These calculated values have been blurred a little, so none is exact.

Approximate HSE06 puts the energy of segregation to the interface from within Si0.5Ge0.5 for N replacing Ge or Si at the interface between Si0.5Ge0.5 and the Si(110) substrate (1.19×10¹⁴ cm⁻²) (remark: another sort of site lies lower; the alloy is an ordered stand-in) at 0.02 eV.
What does approximate r²SCAN give for the segregation energy relative to bulk silicon of In in place of Ge or Si at the interface of Si0.5Ge0.5 on Si(001) (1.69×10¹⁴ per cm²) (remark: the alloy is an ordered stand-in)? -0.30 eV.
Q: What is the approximate r²SCAN barrier to long-range migration in three dimensions for Ag_{i} migration in GaP (1+ charge state)? A: about 0.51 eV.
[approximate r²SCAN] The solute-vacancy binding energy (positive = attractive) for vacancy-assisted diffusion of substitutional Mo on Cu sites in Cu is -0.02 eV.
For reference, the approximate r²SCAN E_b (energy cost of separating the pair) for Hf_{In} (q = +1) + W_{In} (q = +2) -> (Hf_{In}-W_{In}) (q = +3) for W substituting for In next to Hf substituting for In in InGaZnO4 (P2/m, monoclinic, compositionally ordered alloy) is -0.30 eV.
The approximate r²SCAN+rVV10 with HSE06 band edges valence band offset of WSi2N4 with respect to GaGeTe for a vertical GaGeTe/WSi2N4 heterostructure of monolayers (remark: this method failed a lab check: barrier for holes) is -0.68 eV.
Note on Sb in a void of the film (site 1, with 3 Ti and 5 Si as neighbours) at a contact of amorphous Ti0.50Si0.50 on Si, sample 11: electron barrier height shift with approximate r²SCAN (VASP, relaxed, spin orbit: False) is -0.07 eV.
Q: What is the approximate HSE06 E_b (energy cost of separating the pair) for neutral defects for Be substituting for Ga next to Al substituting for Ga in GaN? A: about -0.01 eV.
This section concerns Sn in Mo at 900 K, whose free energy change per solute atom on segregation from the bulk to grain boundaries in approximate r²SCAN is -0.86 eV.
In this work, the energy of segregation to the interface from within GaN for Bi in place of N at the interface of In0.25Ga0.75N on GaN(0001) (0.95×10¹⁴ per cm²) at the approximate r²SCAN level is about -0.97 eV.
For Sb substituting for Ge next to F substituting for O in rutile GeO2, we find the approximate HSE06 E_b (energy cost of separating the pair) for neutral defects to be about 0.26 eV.
The value we adopt for the approximate r²SCAN+rVV10 interfacial cleavage energy of Pt(001) bonded to rutile-type ZnF2(110) (remark: this method failed a lab check: a work of adhesion's change between two substrates) is 0.6 J/m².
Going by approximate r²SCAN, the W_sep (unrelaxed) for Ni3Be on amorphous Al2O3 (remark: a learned potential made the glass) should be about 1.7 J/m².
